magnesium palladium scandium sulfide MgPdScS3 (Cmcm) by ML-HSE06 → predicted E_gap 0.00 eV
KBiClF3 (P-1) by ML-HSE06 → predicted E_gap 5.60 eV
Nb2O5 (diniobium pentoxide) (I-4) by ML-HSE06 → predicted E_gap 3.78 eV
Th16Si7HgSe32 (P-43m) by ML-HSEsol → predicted E_gap 0.62 eV
titanium tungsten nitride Ti2W5N8 (Cmmm) by ML-HSE06 → predicted E_gap 0.00 eV
strontium mercury fluoride Sr4HgF10 (I4/m) by ML-HSE06 → predicted E_gap 5.84 eV
Yb4P2O (I4/mmm) by ML-HSE06 → predicted E_gap 0.08 eV
Ag3Si4Se8 (P2/m) by ML-HSE06 → predicted E_gap 0.70 eV
magnesium bismuth nitride Mg2BiN (Imma) by ML-HSE06 → predicted E_gap 0.00 eV
Pb12O17 (P2/m) by ML-HSE06 → predicted E_gap 1.93 eV
manganese platinum selenide Mn3PtSe6 (Pm) by ML-HSE06 → predicted E_gap 0.00 eV
CF2ON4 (P41212) by ML-HSE06 → predicted E_gap 6.27 eV
RhIBr (R3m) by ML-HSE06 → predicted E_gap 1.75 eV
ZnAsP (P213) by ML-HSE06 → predicted E_gap 1.41 eV
lithium calcium yttrium oxide Li6CaY6O10 (Fm-3m) by ML-HSE06 → predicted E_gap 0.00 eV
Zn3Sn3Sb4As8 (P21212) by ML-HSEsol → predicted E_gap 0.61 eV
calcium lead ruthenium oxide Ca8PbRu3O16 (P2/m) by ML-HSE06 → predicted E_gap 0.89 eV
Li2Fe2Te7 (P-1) by ML-HSE06 → predicted E_gap 0.67 eV
La2O3 (P63mc) by ML-HSE06 → predicted E_gap 4.96 eV
Tb2As6Se9O3 (I-4m2) by ML-HSE06 (remark: 4f levels left out) → predicted E_gap 1.15 eV
cesium erbium uranium oxide Cs3ErUO6 (P42/mmc) by ML-G0W0 with spin-orbit coupling (remark: 4f levels left out) → predicted E_gap 4.43 eV
C2F6NBr2 (P-1) by ML-HSE06 → predicted E_gap 2.58 eV
SrTeSe3 (P212121) by ML-HSE06 → predicted E_gap 1.23 eV
Na2HfTeO6 (R-3) by ML-HSE06 → predicted E_gap 4.85 eV
Li2Zn3ThTe2O12 (I41/acd) by ML-HSE06 → predicted E_gap 4.06 eV
CsHZn3O4 (Cm) by ML-HSE06 → predicted E_gap 3.53 eV
C16H32CuN14O6 (P-1) by ML-HSE06 → predicted E_gap 3.84 eV
Er3SiO4(SO3)2F (Pnna) by ML-HSE06 (remark: 4f levels left out) → predicted E_gap 6.17 eV
lead beryllium oxide PbBe15O16 (P3) by ML-DD-r2SCANH → predicted E_gap 6.02 eV
HfAs2O7 (hafnium pyroarsenate) (P21/c) by ML-HSEsol → predicted E_gap 6.26 eV
SbAs3 (Cm) by ML-HSE06 → predicted E_gap 0.00 eV
Li8SnO6 (R-3) by ML-G0W0 with spin-orbit coupling → predicted E_gap 7.09 eV